Machine-learning estimates, not calculations

Compound & Symmetry & System & Method & Result \\
\hline
4H-SiC & - & Ga_C substitution next to a P_C substitution & ML-HSE06 & binding energy for E_F pinned at mid-gap 0.33 eV \\
wurtzite GaN & - & vacancy of Ga next to interstitial Li & ML-predicted HSE06 & reaction energy gain for v_Ga(-2) + Li_i(+1) → v_Ga–Li_i(-1) 2.62 eV \\
polar orthorhombic HfO2 & - & C atom at an interstitial site beside an I atom occupying an O site & ML-estimated HSE06 & binding energy (attraction positive) for I_O(+1) + C_i(+4) → I_O–C_i(+5) -0.51 eV \\
alpha-Al2O3 & R-3c & nearest-neighbor pair of scandium substituting for aluminum and chlorine replacing an oxygen atom & ML-HSE06 & binding energy associated with Cl_O(+1) + Sc_Al(-1) → Cl_O–Sc_Al(0) 1.03 eV \\
InGaZnO4 & P2/m & Re on Ga's site next to interstitial vanadium (V, which isn't a vacancy), an ordered alloy & ML-estimated HSE06 hybrid DFT & binding energy (positive if they attract) (Fermi level at the valence band's top) -2.44 eV \\
β-Ga2O3 & C2/m & N substituting for O paired with Se replacing an O atom & ML-estimated HSE06 & pair binding energy (N_O(0) + Se_O(+2) → N_O–Se_O(+2)) 1.15 eV \\
alpha-quartz SiO2 & - & substitutional Sc on the Si site directly beside N occupying one O site & estimated HSE06 & binding energy for N_O(0) + Sc_Si(0) → N_O–Sc_Si(0) 1.67 eV \\
zinc-blende GaAs & F-43m & single Ga vacancy next to a single Al atom replacing Ga & estimated HSE06 & energy released by the reaction Al_Ga(0) + v_Ga(-1) → Al_Ga–v_Ga(-1) 0.06 eV \\
diamond-cubic Ge & Fd-3m & first-neighbour pair formed by one C atom in place of a host Ge atom and the Au-on-Ge substitution & estimated HSE06 & energy gain upon Au_Ge(0) + C_Ge(0) → Au_Ge–C_Ge(0) 0.25 eV \\